crystal & space group & functional & remark & highest optical phonon frequency at Γ [cm⁻¹] \\
\hline
ScAcGeSe5 & No. 8 & ML-r2SCAN+rVV10 & without LO-TO splitting & 308 \\
Ga2Sr3S6 & No. 15 & ML-r2SCAN & without LO-TO splitting & 394 \\
SnZrNi2Si2O10 & No. 33 & ML-HSE06 & without LO-TO splitting & 1049 \\
Rh3NiTi4 & No. 123 & ML-r2SCAN & without LO-TO splitting & 284 \\
Sr3Co3SbSi2O14 & P321 & ML-r2SCAN+U & without LO-TO splitting & 991 \\
IrSi2O6 & P212121 & ML-r2SCAN & without LO-TO splitting & 1121 \\
SrCa2B12O21 & Pm & ML-r2SCAN & without LO-TO splitting & 1549 \\
SrGd2BeO5 & Pna21 & ML-r2SCAN & without LO-TO splitting & 827 \\
Na6Sc6CdTe4O25 & P4/nmm & ML-r2SCANh & without LO-TO splitting & 837 \\
PtMnTeO6 & No. 163 & ML-r2SCAN & without LO-TO splitting & 670 \\
SnBaO2 & No. 59 & ML-r2SCAN+rVV10 & without LO-TO splitting & 627 \\
AlOF & Cmmm & ML-r2SCAN & without LO-TO splitting & 846 \\
CaAlGeO6 & P-31c & ML-r2SCAN & without LO-TO splitting & 778 \\
C10H16Cl4Se & No. 15 & ML-r2SCAN+rVV10 & without LO-TO splitting & 3162 \\
CdCo2Au2Se7 & Fd-3m & ML-r2SCAN & without LO-TO splitting & 272 \\
RbUO5B & No. 14 & ML-r2SCAN & without LO-TO splitting & 1345 \\
Ga5InMg4Sb2Te4S4 & No. 156 & ML-r2SCAN+rVV10 & without LO-TO splitting & 378 \\
EuYP2O8 & No. 82 & ML-r2SCAN & without LO-TO splitting & 1033 \\
CH3CeO7S & P41212 & ML-r2SCAN & without LO-TO splitting & 3488 \\
Cd2BaAs2 & No. 164 & ML-r2SCAN+rVV10 & without LO-TO splitting & 165 \\
C24H30CdN4O10S2 & No. 5 & ML-r2SCAN+rVV10 & without LO-TO splitting & 3455 \\
RaSiO3 & No. 221 & ML-r2SCAN & without LO-TO splitting & 544 \\
Zn9Te3Se6S2 & No. 48 & ML-r2SCAN & without LO-TO splitting & 302 \\
FeVAs2 & No. 216 & ML-r2SCAN & without LO-TO splitting & 299 \\